Surrogate-model predictions

Formula & Symmetry & Case & Theory & Remark & Result \\
\hline
wurtzite ZnO & P63mc & substitutional K on the Zn sublattice paired with substitutional Mo on the Zn sublattice & estimated HSE06 & shallow levels aren't counted & +1/0 level below the conduction band minimum 0.22 eV \\
germanium & - & P_Ge-N_i pair & surrogate HSE06 & - & binding energy in the neutral charge state 1.12 eV \\
4H-SiC & - & complex of a phosphorus-on-carbon substitution and a vanadium-on-carbon substitution & estimated hybrid DFT (HSE06) & shallow levels aren't counted & charge-state transition level (0/+) referenced to the VBM 2.29 eV \\
rhombohedral LaAlO3 & - & Cd_Al-Zn_La complex & surrogate HSE06 & - & binding energy associated with Cd_Al(-1) + Zn_La(-1) → Cd_Al–Zn_La(-2) 0.23 eV \\
beta-trisilicon tetranitride & - & vanadium interstitial defect adjacent to a Mg substitutional on Si & surrogate HSE06 & shallow levels aren't counted & acceptor ionization energy (0/1-) 3.48 eV \\
zinc-blende InP & - & Sn on In's site next to interstitial Be & ML-predicted HSE06 & - & neutral complex dissociation energy 0.3 eV \\
2H-AlN & - & one Si atom in place of a host N atom immediately neighbouring I at a site normally held by N & ML-estimated HSE06 & shallow levels aren't counted & ε(+4/+3) above the valence band maximum 0.38 eV \\
monoclinic HfO2 & - & extra Ni atom between lattice sites next to Sn on the Hf sublattice & surrogate HSE06 & - & pair binding energy for a Fermi level at mid-gap 0.2 eV \\